Estimated by a model fitted to DFT

| crystal | theory | remark | work of separation [J/m²] |
|---|---|---|---|
| P3₁21 GaPO₄ (0001)/P312 SrGeTeO₆ (0001) | ML-predicted r2SCAN+rVV10 | - | 2 |
| Cmcm NbB (111)/P2₁/m PbTi₃O₇ (100) | ML-predicted r2SCAN+rVV10 | this method failed a lab check: work of separation | 1.67 |
| film of Pd (111) on ZrSi (111) (FeB structure) | ML-predicted r2SCAN+rVV10 | this method has passed no lab check, and failed one on pairs that react | 4.06 |
| I4/mmm ZrAl3(001) on R-3m RbTmS2(0001) | ML-predicted r2SCAN+rVV10 | this method failed a lab check: work of separation | 0.28 |
| Cmcm NiB (111)/P4/nmm CuMnAs (100) | ML-predicted r2SCAN+rVV10 | - | 2.51 |
| P-6m2 WC(10-10) on Fm-3m LaS(100) | ML-predicted r2SCAN+rVV10 | - | 2.58 |
| R-3m CsICl₂ (11-20)/F-43m GaAs (110) | ML-predicted r2SCAN+rVV10 | - | 0.24 |
| film of Bi (0001) on Ti-ended Ti₂SC (0001) (211 MAX structure) | ML-predicted r2SCAN+rVV10 | this method has passed no lab check, and failed one on pairs that react | 1.87 |
| film of In (101) on Sn-ended CaSnO₃ (010) (orthorhombic perovskite structure) | ML-predicted r2SCAN+rVV10 | this method failed a lab check: a work of adhesion's change between two substrates | 1.13 |
| Fd-3m MgCu₂ (111)/P-3m1 CaMg₂Bi₂ (10-11) | ML-predicted r2SCAN+rVV10 | this method failed a lab check: work of separation | 1.38 |
| Fm-3m Mg₂Sn (111)/Fddd RuAl₂ (001) | ML-predicted r2SCAN+rVV10 | - | 1.56 |
| Im-3m Ta (100)/P4₂/mnm SnO₂ (110) | ML-predicted r2SCAN+rVV10 | this method failed a lab check: work of separation | 3.73 |
| P4₂/mnm ZnF₂ (100)/Pbam Bi₂Al₄O₉ (010) | ML-predicted r2SCAN+rVV10 | - | 0.44 |
| P-6m2 MoP (10-10)/Pbcn W₂C (010) | ML-predicted r2SCAN+rVV10 | - | 4.1 |
| Pm-3m TmIn₃ (110)/P4₂/nmc HfO₂ (001) | ML-predicted r2SCAN+rVV10 | this method failed a lab check: work of separation | 1.22 |
| P6/mmm HfB2(10-11) on P63/mcm Hf5Si3(10-10) | ML-predicted r2SCAN+rVV10 | - | 4.26 |
| Fm-3m SnF₃ (100)/F-43m TiPtGe (110) | ML-predicted r2SCAN+rVV10 | - | 1.23 |
| P6₃/mmc Mg (0001)/Immm Na₂PtO₂ (011) | ML-predicted r2SCAN+rVV10 | this method failed a lab check: work of separation | 0.85 |
| Fd-3m LuIr₂ (100)/Fm-3m Rb₂SnCl₆ (100) | ML-predicted r2SCAN+rVV10 | this method failed a lab check: work of separation | 0.56 |
| I4/mcm Ta₂Si (101)/P4/nmm LaOF (001) | ML-predicted r2SCAN+rVV10 | this method failed a lab check: work of separation | 1.51 |
| C2/c Cu6Sn5(110) on P63/mmc Os(10-11) | ML-predicted r2SCAN+rVV10 | - | 3.96 |
| I-4 Ni3P(100) on Fd-3m LaNi2(111) | ML-predicted r2SCAN+rVV10 | - | 3.02 |
| Pm-3m TmIn₃ (110)/Fm-3m TbTe (100) | ML-predicted r2SCAN+rVV10 | - | 1.14 |
| P-6m2 MoP(0001) on Pm-3m HfRu(100) | ML-predicted r2SCAN+rVV10 | - | 5.02 |